Estimated by a model fitted to DFT

ML-estimated HSE06 predicts that the Cu_Ga-Fe_Ga pair in zinc-blende GaAs [F-43m] (remark: shallow levels aren't counted) has an energy of the -2/-3 transition below the conduction band bottom of 0.26 eV. estimated HSE06 predicts that an interstitial Co atom paired with substitutional Sc on the Si site at nearest-neighbour distance in 4H-SiC [P63mc] (remark: shallow levels aren't counted) has a charge transition level (0/-1) below the conduction band minimum of 0.19 eV. ML-predicted HSE06 predicts that a complex of S replacing an O atom and a C interstitial in monoclinic HfO2 (remark: shallow levels aren't counted) has a E_C − ε(0/-2) of 1.92 eV. surrogate HSE06 predicts that a single In atom replacing Zr directly beside the Ga-on-Zr substitution in monoclinic ZrO2 (remark: shallow levels aren't counted) has a 0/-2 thermodynamic level below the CBM of 3.83 eV. surrogate HSE06 gives the Ge_La-Ti_La pair in hexagonal La2O3 [P-3m1] (remark: shallow levels aren't counted) a +2/0 level below the conduction band minimum of 1.97 eV. ML-HSE06 gives Al on Si's site next to interstitial Fe in quartz (SiO2) [P3221] (remark: shallow levels aren't counted) a ε(0/-1) measured down from the conduction band edge of 2.22 eV. estimated HSE06 predicts that a nearest-neighbor pair of a Zn atom occupying a B site and Nb substituting for B in BN [F-43m] (remark: shallow levels aren't counted) has a distance of the +1/0 level below the conduction band of 2.36 eV.